Read every value below as a machine-learned estimate of what the stated method would give, not as a calculation or measurement. Some random noise has been added.

The short answer is that the estimated r2SCAN relaxed separation energy per unit area for a film of Sb(0001) on B-ended ScB2(11-21) (aluminium diboride type) with Cr at a coverage of 1.17 ML at the interface (remark: not checked against measurements) is 1.89 J m⁻².
Estimated work of separation (relaxed, with the impurity staying on whichever surface gives the lower energy) for the RuAl(110)-on-Si3N4(10-10) (β-silicon nitride structure) interface carrying 0.44 ML of N (remark: not checked against measurements) (estimated r2SCAN): 2.3 J m⁻².
Applied to Ge-site Zr adjacent to Si-site Hf in zinc-blende Si<sub>0.5</sub>Ge<sub>0.5</sub> (chemically ordered alloy), estimated HSE06 gives the binding energy (positive if they attract) (between neutral defects) as 2.22 eV.
In the case of the Te_O-Nbᵢ complex in rutile SnO₂ (P4₂/mnm), the association energy (positive if bound) for neutral pair from neutral constituents from estimated HSE06 is -0.1 eV.
